Estimated by a model fitted to DFT

Task: estimate the surrogate r2SCAN+rVV10 result for P6/mmm AlB2(10-11) on P21/c Co2Al9(011).
Answer: W_sep 2.64 J m⁻²